Estimated by a model fitted to DFT

orthorhombic PtGe2(110) with a tetragonal Mo3B2(201) overlayer / ML-predicted r²SCAN+rVV10 / work of separation per unit area: 2.82 J m-2
Sn(100) deposited on SiO2(101) (α-cristobalite type) / ML-predicted r²SCAN+rVV10 (remark: this method failed a lab check: a work of adhesion's change between two substrates) / interface separation energy: 0.26 J m-2
orthorhombic Ta5B6(010) with a full-Heusler Co2FeAl(100) overlayer / ML-predicted r²SCAN+rVV10 / work of separation per unit area: 5.43 J m-2
orthorhombic BaNb2O6(010) with an orthorhombic TiSi(001) overlayer / ML-predicted r²SCAN+rVV10 (remark: this method failed a lab check: work of separation) / work of separation per unit area: 1.11 J m-2
rhombohedral Ba3Nb2O8(01-12) with a cubic YPt3(110) overlayer / ML-predicted r²SCAN+rVV10 (remark: this method failed a lab check: work of separation) / work of separation per unit area: 1.48 J m-2
Pbam Bi2Al4O9(010) on I4mm BaSrTi2O6(100) [perovskite (110)] / ML-predicted r²SCAN+rVV10 / work of separation per unit area: 0.47 J m-2
rhombohedral Ti5Al2C3(0001) with an orthorhombic Nb5B6(010) overlayer / ML-predicted r²SCAN+rVV10 / work of separation per unit area: 4.14 J m-2
P-3m1 NiTe2(0001) on Pnma Pt3Ge2(100) / ML-predicted r²SCAN+rVV10 / work of separation per unit area: 1.76 J m-2
3C-Ag(111) with a tetragonal Zr2Ni(110) overlayer / ML-predicted r²SCAN+rVV10 / work of separation per unit area: 2.71 J m-2
delafossite PtCoO2(01-12) with a cubic Co2MnGa(110) overlayer / ML-predicted r²SCAN+rVV10 / work of separation per unit area: 2.89 J m-2
cubic LaSn3(110) with an antifluorite Ir2P(110) overlayer / ML-predicted r²SCAN+rVV10 / work of separation per unit area: 2.52 J m-2
cubic PbSe(100) with an orthorhombic CuTe(001) overlayer / ML-predicted r²SCAN+rVV10 (remark: this method failed a lab check: work of separation) / work of separation per unit area: 0.31 J m-2
body-centered cubic Mo(100) with a fluorite-type PtIn2(110) overlayer / ML-predicted r²SCAN+rVV10 / work of separation per unit area: 3.1 J m-2
rhombohedral TlErS2(0001) with a tetragonal K2PtCl4(100) overlayer / ML-predicted r²SCAN+rVV10 / work of separation per unit area: 0.36 J m-2
Pm-3m Pd3Sn(111) on F-43m ZnSe(110) / ML-predicted r²SCAN+rVV10 (remark: this method failed a lab check: work of separation) / work of separation per unit area: 0.97 J m-2
rhombohedral NaHoS2(10-14) with an orthorhombic InGaN2(100) [wurtzite (11-20)] overlayer / ML-predicted r²SCAN+rVV10 / work of separation per unit area: 1.51 J m-2
P63/mmc Ho(10-10) on Pm-3m ZrRu(110) / ML-predicted r²SCAN+rVV10 / work of separation per unit area: 3.27 J m-2
rhombohedral Ga2O3(0001) with a tetragonal LiOH(001) overlayer / ML-predicted r²SCAN+rVV10 / work of separation per unit area: 0.8 J m-2
Fm-3m Co(111) on P63/mmc La(0001) / ML-predicted r²SCAN+rVV10 / work of separation per unit area: 3.28 J m-2
P6/mmm ScB2(0001) on Pmmn Cu3Sn(001) / ML-predicted r²SCAN+rVV10 / work of separation per unit area: 3.03 J m-2
triclinic Bi4O7(010) with an orthorhombic NiSi(001) overlayer / ML-predicted r²SCAN+rVV10 (remark: this method failed a lab check: work of separation) / work of separation per unit area: 0.92 J m-2
cubic ThN(100) with a cubic HfB12(100) overlayer / ML-predicted r²SCAN+rVV10 / work of separation per unit area: 3.92 J m-2
tetragonal Mo2N(101) with a hexagonal LaCu2(10-10) overlayer / ML-predicted r²SCAN+rVV10 / work of separation per unit area: 4.05 J m-2
Sc(0001) on HfGeO4(112) (scheelite structure) / ML-predicted r²SCAN+rVV10 (remark: this method failed a lab check: a work of adhesion's change between two substrates) / interface separation energy: 3.55 J m-2
Pm-3m TiRu(111) on P-6m2 NbN(10-11) / ML-predicted r²SCAN+rVV10 / work of separation per unit area: 4.39 J m-2
Fm-3m Rh(100) on Cmcm HfTe5(021) / ML-predicted r²SCAN+rVV10 / work of separation per unit area: 2.3 J m-2
cubic ZrO2(110) with a rhombohedral IrF3(10-14) overlayer / ML-predicted r²SCAN+rVV10 / work of separation per unit area: 2.99 J m-2
tetragonal BaCu2O2(001) with an orthorhombic La3TaO7(001) overlayer / ML-predicted r²SCAN+rVV10 / work of separation per unit area: 1.26 J m-2
TaN(10-10) [P-6m2] with a trigonal Sc2C(0001) overlayer / ML-predicted r²SCAN+rVV10 / work of separation per unit area: 3.9 J m-2
I-42d AgAlS2(110) on P-3m1 MgCl2(0001) / ML-predicted r²SCAN+rVV10 / work of separation per unit area: 0.17 J m-2
P63/mmc Re(10-11) on Pnma MoO3(100) / ML-predicted r²SCAN+rVV10 (remark: this method failed a lab check: work of separation) / work of separation per unit area: 2.09 J m-2
P42/mnm MoO2(101) on Fddd TiSi2(010) / ML-predicted r²SCAN+rVV10 / work of separation per unit area: 2.39 J m-2